Surrogate-model predictions

silicon (Si), Sb on a lattice site next to Li at an interstitial site (Sb(Si)–Li(i)) by estimated hybrid DFT (HSE06) → binding energy E_b (E_F = E_v + E_g/2, energy cost of separating the pair) -0.4 eV
C [Fd-3m], Se on C's site next to interstitial H by estimated hybrid DFT (HSE06) (remark: shallow levels aren't counted) → (-1/0) level's depth below the conduction band minimum 0.24 eV
monoclinic hafnium oxide, W dopant on a Hf site next to Mn at an interstitial site (W(Hf)–Mn(i)) by ML-estimated hybrid DFT (HSE06) (remark: shallow levels aren't counted) → (-3/-2) level relative to the valence band maximum 5.36 eV
zinc oxide (ZnO), As dopant on an O site next to a P dopant on a Zn site (AsO–PZn) by estimated hybrid DFT (HSE06) (remark: shallow levels aren't counted) → (0/+2) level's depth below the conduction band minimum 0.32 eV
molybdenite (molybdenum disulfide) [P63/mmc, hexagonal], B dopant on a Mo site next to a Sn dopant on a Mo site (BMo–SnMo) by estimated hybrid DFT (HSE06) → binding energy E_b (p-type limit, E_F = E_v, energy cost of separating the pair) 0.6 eV
gallium phosphide (GaP), V(P)-mediated N(P) diffusion, q = -2 by surrogate hybrid DFT (HSE06) → migration barrier 2.68 eV
zinc-blende SiGe [F-43m], Cr on Ge's site next to a vacancy of Ge, an ordered alloy by ML-hybrid DFT (HSE06) → binding energy E_b (n-type limit, E_F = E_c, energy cost of separating the pair) 0.57 eV
wurtzite AlN [P63mc], Zn on Al's site next to interstitial Cl by ML-estimated hybrid DFT (HSE06) → binding energy E_b ((Zn(Al)–Cl(i)) (q = +1) formed from Zn(Al) (q = 0) + Cl(i) (q = +1), energy cost of separating the pair) 0.58 eV
tetragonal strontium titanate [I4/mcm, tetragonal], Al dopant on a Ti site next to a B dopant on a Sr site (AlTi–BSr) by ML-predicted hybrid DFT (HSE06) (remark: shallow levels aren't counted) → (-2/0) level relative to the valence band maximum 3.21 eV
indium phosphide (InP), Ca dopant on an In site next to a Re dopant on an In site (CaIn–ReIn) by estimated hybrid DFT (HSE06) → binding energy E_b ((Ca(In)–Re(In)) (q = -1) formed from Ca(In) (q = -1) + Re(In) (q = 0), energy cost of separating the pair) 0.11 eV
zinc-blende GaAs [F-43m], Hf on Ga's site next to Hf on Ga's site by estimated hybrid DFT (HSE06) → binding energy E_b ((Hf(Ga)–Hf(Ga)) (q = +2) formed from Hf(Ga) (q = +1) + Hf(Ga) (q = +1), energy cost of separating the pair) -0.25 eV
beta-silicon nitride, K dopant on a Si site next to a Re dopant on a Si site (KSi–ReSi) by ML-hybrid DFT (HSE06) (remark: shallow levels aren't counted) → (0/+1) level relative to the valence band maximum 1.07 eV
4H-silicon carbide [P63mc, hexagonal], Na dopant on a C site next to a Te dopant on a C site (NaC–TeC) by ML-estimated hybrid DFT (HSE06) (remark: shallow levels aren't counted) → (+1/+2) level's depth below the conduction band minimum 2.24 eV
hexagonal lanthanum oxide, Re dopant on a La site next to a Zr dopant on a La site (ReLa–ZrLa) by ML-predicted hybrid DFT (HSE06) (remark: shallow levels aren't counted) → (+1/+2) level relative to the valence band maximum 3.68 eV
monoclinic zirconia, Ga dopant on a Zr site next to a Na dopant on a Zr site (GaZr–NaZr) by surrogate hybrid DFT (HSE06) → binding energy E_b (neutral pair from neutral constituents, energy cost of separating the pair) 1.78 eV
diamond-cubic Ge [Fd-3m], interstitial Li next to interstitial Ni by estimated hybrid DFT (HSE06) → binding energy E_b (p-type limit, E_F = E_v, energy cost of separating the pair) 0.11 eV